crystal	symmetry	system	functional	remark	result
1L GaS on a Re(10-10) electrode	-	-	ML-r²SCAN+rVV10	-	unrelaxed work of separation 1.67 J/m²
amorphous Si–Al–O–N (21.3 at.% Si, 16.7 at.% Al, 50.9 at.% O and 11.2 at.% N)	-	-	ML-r2SCAN	a learned potential made the glass	predicted gap with tail states 3.77 eV
Li(110) on Pb-ended PbTiO3(100) (tetragonal perovskite structure)	-	-	ML-r²SCAN+rVV10	this method failed a lab check	work of separation 1.06 J/m²
Cu3NbS4	P-43m	W on Nb's site	ML-DD-RSH-CAM	further charges may be stable	transition level above valence band (0/-1) 2.93 eV
ScSi3H3O6	C2/m	-	ML-r²SCAN, quasi-harmonic to first order	-	mean linear thermal expansion at 300 K by r2SCAN 9.6 10⁻⁶/K
triclinic C₁₆H₁₈N₄O₂	P-1, #2	-	ML-r²SCAN+rVV10	-	hole mass 7.4 m_e
cubic SZn	F-43m, #216	substitutional Cu impurity at the Zn site	ML-r²SCAN with HSE06 band edges	further charges may be stable	transition level above valence band (0/-1) 1.31 eV
tetragonal AsCuSiZr(102)	P4/nmm, #129	-	ML-r2SCAN	-	work function 4.23 eV
rhombohedral Pb₃Te₄	R-3m, #166	paired Pb-on-Te and Te-on-Pb antisites, charge: 0	ML-r2SCAN	-	energy to exchange two nearby atoms 0.74 eV
amorphous SiO₂/HfO₂ stack with an oxide layer whose cations are 75% protactinium and 25% indium	-	-	ML-r2SCAN	a learned potential made the glass; this method failed a lab check; the HfO2 is largely crystalline	threshold shift -0.175 V
β-In₀.₅Ga₁.₅O₃/β-Al₀.₇₅Ga₁.₂₅O₃ heterostructure, (−201) orientation, at the in-plane lattice constant of β-Al₁.₅In₀.₂₅Ga₀.₂₅O₃	-	-	an ML model of a dielectric-dependent hybrid with spin–orbit coupling	this method failed a lab check	electron barrier from the first layer into the second 0.85 eV
hexagonal HfN₃V(0001)	P6₃/mmc, #194	-	ML-r2SCAN	-	surface energy 0.89 J/m2
ZnP₂(001) [P4₃2₁2]/CaAl₄O₇(110) [C2/c] heterostructure	-	-	ML-r²SCAN+rVV10 with HSE06 band edges	-	valence offset (film less substrate) 2.65 eV
amorphous LaPSeS (atomic ratio La:P:Se:S = 6:33:25:36)	-	-	ML-r²SCAN+rVV10	a learned potential made the glass	density 3.26 g/cm³
ZnTe(110) [F-43m] on BiOBr(001) [P4/nmm]	-	-	ML-r²SCAN+rVV10	this method failed a lab check	work of separation 0.19 J/m²
orthorhombic B₂Ba₃N₄	Cmce, #64	-	ML-r2SCAN	-	electronic permittivity by r2SCAN 4.39
hexagonal B₈BeC₂Ti₇	P6/mmm, #191	-	ML-r2SCAN	-	shear modulus 233 GPa
Zn(0001) on top of BaO-terminated BaTiO₃(001)	-	-	ML-r²SCAN+rVV10 with HSE06 band edges	-	electron barrier 1.05 eV
Zn₀.₈₁₂₅Cd₀.₁₈₇₅Se/In₀.₅Al₀.₄₃₇₅Ga₀.₀₆₂₅As heterostructure, (110) orientation, at the in-plane lattice constant of GaAs	-	-	ML-HSE06 with spin–orbit coupling	this method failed a lab check	electron barrier from the first layer into the second 0.10 eV
orthorhombic As₂BeGe	Pca2₁, #29	for T = 300 K	ML-r2SCAN	-	isotopically pure lattice thermal conductivity 42 W/(m K)
triclinic Br₆Rb₂Sn	P-1, #2	-	ML-r2SCAN	-	shear modulus 5.1 GPa
monoclinic GeO₁₂Si₄Sn	C2/c, #15	-	ML-r2SCAN	-	predicted band gap 4.57 eV
amorphous Ta–Sr–La–O (18.2 at.% Ta, 8.6 at.% Sr, 7.6 at.% La and 65.6 at.% O)	-	-	ML-r2SCAN	a learned potential made the glass	static dielectric constant 17.2
triclinic MnNi₂O₂₄P₆V₃	P1, #1	-	ML-HSE06	-	predicted band gap 1.68 eV